In place of calculations or measurements, all entries below give a machine-learned model's estimate of what the named method would yield. Some random noise has been added.

The table lists the ML-estimated r2SCAN relaxed interfacial work of separation for the V(110)/Ti5Si3(10-10) (Mn5Si3 structure) interface after the addition of Al at a dose of 6.6e14 cm^-2 (remark: not checked against measurements) as 2.89 J/m².
For the interface between Cu(111) and anti-rutile-type Ti2N(111) containing B at a coverage of 0.55 ML (remark: not checked against measurements), ML-estimated r2SCAN gives the work of separation (relaxed separated slabs minus the joined interface, per unit area, with the impurity on its preferred side) as about 3.53 J/m2.
As for C40-type TaSi2(11-21) coated with Au(111), with B at a coverage of 2/3 ML at the boundary (remark: this method has passed no lab check, and failed one on pairs that react), the work of separation after relaxation with ML-estimated r2SCAN+rVV10 comes out at 2.2 J/m².
When Sb(0001) on wurtzite-type GaN(11-20) with 7.9 atoms of C per square nanometre between them (remark: this method failed its lab check) is treated with ML-estimated r2SCAN+rVV10, the relaxed separation energy per unit area is about 0.4 J/m2.
[ML-estimated r2SCAN] The dopant segregation energy for Se on a host lattice site located at the Si(001)/NbB (relaxed from COD 1511254) boundary (remark: an idealized interface) is about -1.5 eV.
